glassy Al<sub>0.74</sub>Ti<sub>0.26</sub>O<sub>1.63</sub> / ML-r²SCAN+rVV10 (remark: a learned potential made the glass) / E-modulus: 153 GPa
glassy Ti<sub>0.54</sub>Pb<sub>0.3</sub>Nb<sub>0.16</sub>O<sub>1.78</sub> / ML-r²SCAN+rVV10 (remark: a learned potential made the glass) / E-modulus: 69 GPa
amorphous Ge20S6Se74 / ML-r²SCAN+rVV10 (remark: a learned potential made the glass) / E-modulus: 12.4 GPa
amorphous Cu35In28Sn26Mg11 oxide / ML-r²SCAN+rVV10 (remark: a learned potential made the glass) / E-modulus: 107 GPa
glassy Se<sub>0.62</sub>Te<sub>0.27</sub>Si<sub>0.11</sub> / ML-r²SCAN+rVV10 (remark: a learned potential made the glass) / E-modulus: 14.4 GPa
glassy Cu<sub>0.7</sub>Ti<sub>0.18</sub>N<sub>0.12</sub> / ML-r²SCAN (remark: a learned potential made the glass; the modulus is about 15% above a fully relaxed glass's) / E-modulus: 102 GPa
glassy H<sub>0.48</sub>Ni<sub>0.23</sub>Si<sub>0.23</sub>O<sub>0.06</sub> (2.289 g/cm3) / ML-r²SCAN+rVV10 (remark: a learned potential made the glass) / E-modulus: 107 GPa
glassy titanium oxynitride (TiO<sub>1.854</sub>N<sub>0.098</sub>) / ML-r²SCAN+rVV10 (remark: a learned potential made the glass) / E-modulus: 130 GPa
glassy In<sub>0.77</sub>Nb<sub>0.23</sub>O<sub>x</sub> / ML-r²SCAN+rVV10 (remark: a learned potential made the glass) / E-modulus: 100 GPa
a-Ta<sub>0.82</sub>Au<sub>0.18</sub> (1.990 g/cm3) / ML-r²SCAN+rVV10 (remark: a learned potential made the glass) / E-modulus: 133 GPa
glassy Sn<sub>0.65</sub>Al<sub>0.26</sub>Zr<sub>0.09</sub>O<sub>1.87</sub> / ML-r²SCAN+rVV10 (remark: a learned potential made the glass) / E-modulus: 140 GPa
amorphous Ba47Zr29Bi24 / ML-r²SCAN (remark: a learned potential made the glass; the modulus is about 15% above a fully relaxed glass's) / E-modulus: 24.5 GPa
amorphous Si48Hf37Al15 oxide / ML-r²SCAN+rVV10 (remark: a learned potential made the glass) / E-modulus: 92 GPa
glassy silicon yttrium boron aluminum oxynitride (Si<sub>0.67</sub>Y<sub>0.19</sub>B<sub>0.09</sub>Al<sub>0.05</sub>O<sub>0.532</sub>N<sub>0.868</sub>) / ML-r²SCAN+rVV10 (remark: a learned potential made the glass) / E-modulus: 153 GPa
amorphous Ti37N59H4 at 2.812 g/cm³ / ML-r²SCAN+rVV10 (remark: a learned potential made the glass) / E-modulus: 243 GPa
amorphous Si52Lu31Mo17 oxynitride with 23% N / ML-r²SCAN+rVV10 (remark: a learned potential made the glass) / E-modulus: 106 GPa
glassy Te<sub>0.77</sub>Ta<sub>0.23</sub>O<sub>x</sub> / ML-r²SCAN+rVV10 (remark: a learned potential made the glass) / E-modulus: 55 GPa
a-Fe<sub>0.58</sub>Co<sub>0.24</sub>Zr<sub>0.18</sub> / ML-r²SCAN (remark: a learned potential made the glass; the modulus is about 15% above a fully relaxed glass's) / E-modulus: 129 GPa
glassy Hf<sub>0.41</sub>Zn<sub>0.4</sub>Sn<sub>0.1</sub>In<sub>0.09</sub>O<sub>1.55</sub> / ML-r²SCAN+rVV10 (remark: a learned potential made the glass) / E-modulus: 121 GPa
a-ZrAlBiOx (Zr:Al:Bi = 36:34:30) / ML-r²SCAN+rVV10 (remark: a learned potential made the glass) / E-modulus: 97 GPa
amorphous W73Cu27 / ML-r²SCAN (remark: a learned potential made the glass; the modulus is about 15% above a fully relaxed glass's) / E-modulus: 191 GPa
glassy Si<sub>0.59</sub>Sr<sub>0.3</sub>Mg<sub>0.11</sub>O<sub>1.59</sub> / ML-r²SCAN+rVV10 (remark: a learned potential made the glass) / E-modulus: 67 GPa
glassy Co<sub>0.44</sub>B<sub>0.31</sub>Si<sub>0.25</sub> / ML-r²SCAN (remark: a learned potential made the glass; the modulus is about 15% above a fully relaxed glass's) / E-modulus: 206 GPa
glassy gallium-germanium-tellurium-selenium (10 at.% Ga, 30 at.% Ge, 40 at.% Te and 20 at.% Se) / ML-r²SCAN+rVV10 (remark: a learned potential made the glass) / E-modulus: 25.1 GPa
a-TiZrSiKOx (Ti:Zr:Si:K = 68:22:7:3) / ML-r²SCAN+rVV10 (remark: a learned potential made the glass) / E-modulus: 117 GPa
glassy As<sub>0.51</sub>S<sub>0.36</sub>Te<sub>0.13</sub> / ML-r²SCAN+rVV10 (remark: a learned potential made the glass) / E-modulus: 17.5 GPa
glassy C<sub>0.95</sub>W<sub>0.05</sub> (3.220 g/cm3) / ML-r²SCAN+rVV10 (remark: a learned potential made the glass) / E-modulus: 694 GPa
a-Co<sub>0.55</sub>Ni<sub>0.22</sub>Ge<sub>0.12</sub>Zr<sub>0.11</sub> / ML-r²SCAN (remark: a learned potential made the glass; the modulus is about 15% above a fully relaxed glass's) / E-modulus: 134 GPa
a-SrBiZrSiOx (Sr:Bi:Zr:Si = 41:26:22:11) / ML-r²SCAN+rVV10 (remark: a learned potential made the glass) / E-modulus: 58 GPa
glassy Se<sub>0.78</sub>Si<sub>0.13</sub>Ga<sub>0.09</sub> / ML-r²SCAN+rVV10 (remark: a learned potential made the glass) / E-modulus: 14.6 GPa
amorphous Cu65P25Nb10 oxide / ML-r²SCAN+rVV10 (remark: a learned potential made the glass) / E-modulus: 65 GPa
glassy SiH (atomic ratio Si:H = 46:54, 1.891 g/cm3) / ML-r²SCAN+rVV10 (remark: a learned potential made the glass) / E-modulus: 54 GPa